Machine-learning estimates, not calculations

## monoclinic HfO2 (P21/c), Co interstitial adjacent to P incorporated on the O sublattice (Co_i–P_O)
surrogate HSE06 hybrid DFT results
binding energy of the complex (neutral pair from neutral constituents, isolated defects minus complex): 2.64 eV